ML estimates for possibly hypothetical materials (not calculations).

crystal	symmetry	system	functional	remark	result
Ca1 Nb2 Nd2 O9	C2/m, monoclinic	(11-1) face	ML-r²SCAN+rVV10	-	E_surf 1.26 J/m²
Ca3Bi2Al2O3	R32	O vacancy	ML-r²SCAN with HSE06 band edges	further charges may be stable	(+1/0) thermodynamic transition level above the valence band edge 0.45 eV
amorphous tantalum silicon aluminum oxide (Ta0.75Si0.16Al0.09O2.33)	-	-	ML-r²SCAN+rVV10	a learned potential made the glass	formation energy -3.02 eV/atom
Pt3 Ru4 Sr2 Zn1	P-4m2, tetragonal	-	ML-r2SCAN	-	plasma frequency 3.24 eV
Al2 Ni1 Sc1	P4/mmm, tetragonal	(110) face	ML-r2SCAN	-	sulfur adsorption energy calculated with the r²SCAN functional -3.11 eV
yttrium nitride	Fm-3m, cubic	(210) face	ML-r2SCAN	-	E_surf 1.67 J/m²
Mg3Rh2Al7	C2/c	-	ML-r2SCAN	-	formation energy from the elements -0.44 eV/atom
amorphous SiTaAlON (17.3 at.% Si, 11.4 at.% Ta, 8.1 at.% Al, 39.2 at.% O and 24 at.% N)	-	-	an ML model of a learned potential	-	mass per unit volume 4.64 g/cc
amorphous Si58Mn22Al20 oxide	-	-	ML-r²SCAN+rVV10	a learned potential made the glass	modulus of elasticity 66 GPa
V	P63/mmc	dilute Co solute	ML-r2SCAN	-	heat of solution ΔH_sol from the pure element -0.10 eV
InP/Zn0.6875Mg0.3125Te on GaSb(001)	-	-	ML-HSE06 + spin-orbit coupling	this method failed a lab check	VBM of InP relative to Zn0.6875Mg0.3125Te 0.01 eV
CaMg2As2(10-11) (P-3m1)/RbLuO2(10-14) (R-3m) heterojunction, fit 2	-	-	ML-r²SCAN+rVV10 with HSE06 band edges	-	VBM of CaMg2As2 relative to RbLuO2 2.57 eV